Within ML-r²SCAN, Ag3Zn (space group Fm-3m) is found to have a reflectance at the dip of 37.6 %.
Sr11Ca3 (space group Immm) was studied in ML-r²SCAN, where its reflectance at the dip equals 52.5 %.
Mg3Rh2Sc2 (space group #166) was studied in ML-r²SCAN, where its reflectance at the dip equals 44.4 %.
Within ML-r²SCAN, Cu6Mg5Si (space group Immm) is found to have a reflectance at the dip of 66.7 %.
Within ML-r²SCAN, Co3PtRh4 (space group #123) is found to have a reflectance at the dip of 66.3 %.
Within ML-r²SCAN, AuGe3Pd4Sr2 (space group #115) is found to have a reflectance at the dip of 38.6 %.
Ga2La5Ni (space group #55) was studied in ML-r²SCAN, where its reflectance at the dip equals 54.2 %.
AuNi2Ta (space group #225) was studied in ML-r²SCAN, where its reflectance at the dip equals 45.0 %.
In2Pd3S2 (space group #199) was studied in ML-r²SCAN, where its reflectance at the dip equals 35.4 %.
AlRu5SiZr3 (space group #127) was studied in ML-r²SCAN, where its reflectance at the dip equals 47.8 %.
Within ML-r²SCAN, Ga8Ru (space group #139) is found to have a reflectance at the dip of 65.7 %.
AlPRh5 (space group #123) was studied in ML-r²SCAN, where its reflectance at the dip equals 54.5 %.
CoNbSnV (space group #216) was studied in ML-r²SCAN, where its reflectance at the dip equals 52.2 %.
As3Mo4O2Sr2 (space group #139) was studied in ML-r²SCAN, where its reflectance at the dip equals 38.7 %.
Within ML-r²SCAN, GaIr5MgZn3 (space group #26) is found to have a reflectance at the dip of 42.7 %.
CoIrTi2 (space group #123) was studied in ML-r²SCAN, where its reflectance at the dip equals 47.4 %.
BaMgCu2 (space group R-3m) was studied in ML-r²SCAN, where its reflectance at the dip equals 40.4 %.
Within ML-r²SCAN, N3Sc4Zn (space group #164) is found to have a reflectance at the dip of 22.4 %.
Within ML-r²SCAN, In3IrPdTi3 (space group #174) is found to have a reflectance at the dip of 46.0 %.
HfCo3B2 (space group P6/mmm) was studied in ML-r²SCAN, where its reflectance at the dip equals 44.2 %.
Within ML-r2SCAN+rVV10, Y6CZn5 (space group C2/m) is found to have a reflectance at the dip of 45.3 %.
Within ML-r²SCAN, ordered Ca0.5Ba0.5Al (space group #38) is found to have a reflectance at the dip of 40.9 %.
Within ML-r²SCAN, Cu3Ni (space group #65) is found to have a reflectance at the dip of 56.7 %.
Ag3IrIn3Si2 (space group P-62m) was studied in ML-r²SCAN, where its reflectance at the dip equals 55.9 %.
Within ML-r²SCAN, IrSi3Sr (space group #107) is found to have a reflectance at the dip of 39.1 %.
Ba2GaPdAu4 (space group I4/m) was studied in ML-r²SCAN, where its reflectance at the dip equals 42.6 %.
Hg5Pd4Te (space group #6) was studied in ML-r2SCAN+rVV10, where its reflectance at the dip equals 48.5 %.
BaPdSi2Zn (space group #13) was studied in ML-r²SCAN, where its reflectance at the dip equals 41.9 %.
Within ML-r²SCAN, Al3CuV2Y3 (space group #189) is found to have a reflectance at the dip of 49.6 %.
In2La2Mg15 (space group #166) was studied in ML-r²SCAN, where its reflectance at the dip equals 67.6 %.
AgY2Zn2 (space group #65) was studied in ML-r²SCAN, where its reflectance at the dip equals 36.3 %.
Within ML-r²SCAN, Ca2Nb4Sn3Zn (space group #115) is found to have a reflectance at the dip of 47.2 %.